Learned estimates of DFT results

Ag2Nb2S5 in Pmc21, No. 26
functional: ML-DFT-HSE06
estimated E_gap: 0.00 eV

TiNiBi2 in Pmna, No. 53
functional: ML-DFT-r2SCAN
ΔE_f: -0.21 eV atom⁻¹

monolayer Bi2Te3/Ru(10-11)
functional: ML-r2SCAN+rVV10
work of separation without relaxation: 2.98 J m⁻²

CaAlSi2Mo(112) slab in Pmmm, No. 47
functional: an ML model of the study of adsorption in HSE06+D4 (starting from r2SCAN's structures)
E_ads of CO (HSE06+D4): -2.16 eV

monolayer α-In2Se3 (octahedral In down)/Au(111)
functional: ML-r2SCAN+rVV10
work of separation without relaxation: 0.72 J m⁻²

NdSc3Zr4O14 in R-3m, No. 166
functional: an ML model of an optimally tuned hybrid with spin-orbit coupling
remark: 4f levels left out
estimated E_gap: 4.73 eV

rhombohedral RbSmSe2(0001)/cubic Si(100) heterointerface
functional: ML-r2SCAN+rVV10 with HSE06 band edges
remark: 4f levels left out
E_v(RbSmSe2) - E_v(Si): 0.15 eV

ErMg2Hg3(10-12) slab in P-3m1, No. 164
functional: ML-DFT-PBEsol
γ_surf: 0.85 J m⁻²

La2Al3 in Cmce, No. 64, (La_Al + Al_La) defect complex, charge: 0
functional: ML-DFT-r2SCAN
antisite pair formation energy (nearby sites): 2.14 eV

amorphous silicon barium oxynitride (Ba/(Si+Ba) = 0.17, N/(N+O) = 0.49)
functional: ML-r2SCAN with HSE06's shift
remark: a learned potential made the glass; this method failed a lab check
estimated Tauc bandgap E_g: 4.84 eV

HgTe2IO8 in P-1, No. 2
functional: ML-r2SCAN+rVV10
ΔE_f: -0.74 eV atom⁻¹

LaAl4V2Sn in P-3m1, No. 164
functional: ML-r2SCAN, quasi-harmonic to first order
mean linear thermal expansion coefficient at 300 K from r2SCAN: 11.6 10⁻⁶/K

La4Zr2InAu3Se12 in P-1, No. 2
functional: ML-r2SCAN+rVV10
CBM effective mass: 1.01 m_0

a-ZrO2 with a PtY overlayer
functional: ML-DFT-r2SCAN
remark: a learned potential made the glass; this method failed a lab check
gate electrode EWF: 3.61 eV

Ga0.125In0.875As–In0.4375Ga0.5625As0.3125Sb0.6875 heterointerface, strained to InAs0.8125Sb0.1875 (001)
functional: ML-HSE06 + spin-orbit coupling
remark: this method failed a lab check
E_c(In0.4375Ga0.5625As0.3125Sb0.6875) - E_c(In0.875Ga0.125As): 0.47 eV

RbTbZnTe3 in Cmcm, No. 63
functional: ML-r2SCAN+rVV10
isotropic average of the lattice thermal conductivity tensor at 300 K without isotopic disorder (phonon Boltzmann equation, r2SCAN meta-GGA): 1.08 W/(m·K)